{"formula": "orthorhombic Cd1 Hf1 Se4 Tl2", "sg": "Fddd", "xc": "ML-r2SCAN+rVV10", "crystal binding energy relative to isolated atoms [eV per atom]": 3.9}
{"formula": "triclinic Cd1 In2 S1 Se3", "sg": "P1", "xc": "ML-r2SCAN+rVV10", "crystal binding energy relative to isolated atoms [eV per atom]": 3.3}
{"formula": "orthorhombic In8 N7 P1 Se16 Zn16", "sg": "Imm2", "xc": "ML-r2SCAN+rVV10", "crystal binding energy relative to isolated atoms [eV per atom]": 3.2}
{"formula": "Mn6Ge8SbSe", "sg": "Imm2", "xc": "ML-r2SCAN", "crystal binding energy relative to isolated atoms [eV per atom]": 3.5}
{"formula": "Pt2Sb3", "sg": "R-3c", "xc": "ML-r2SCAN", "crystal binding energy relative to isolated atoms [eV per atom]": 4.2}
{"formula": "monoclinic Ni1 Si1 Zr1", "sg": "P2_1/m", "xc": "ML-r2SCAN", "crystal binding energy relative to isolated atoms [eV per atom]": 5.9}
{"formula": "tetragonal As4 Fe1 Ni3 Yb2", "sg": "P-4m2", "xc": "ML-r2SCAN", "crystal binding energy relative to isolated atoms [eV per atom]": 4.2}
{"formula": "triclinic Pd2 Rh1 S4", "sg": "P-1", "xc": "ML-r2SCAN", "crystal binding energy relative to isolated atoms [eV per atom]": 4.1}